| Compound | Symmetry | System | Theory | Result |
|---|---|---|---|---|
| Sr3SnF2 | Cmcm | - | ML-DFT-r2SCAN | static relative permittivity 19.3 |
| hexagonal LaScZn4 | P6/mmm, #191 | La_Zn + Zn_La antisite pair, charge: 0 | ML-DFT-r2SCAN | site-exchange energy for two neighboring atoms 2.77 eV |
| orthorhombic Cu2Mn | Pmma, #51 | (610) facet | ML-DFT-r2SCAN | work function φ 4.51 eV |
| Ca12MgZn6 | Im-3 | - | ML-DFT-r2SCAN | formation energy -0.12 eV/atom |